Machine-learning estimates for materials that may not exist (not simulated directly)

When tetragonal CuRhCaGe2 (#119) is calculated with ML-r2SCAN meta-GGA, the hyperbolic spectral bandwidth Δ(ħω) is 0.000 eV.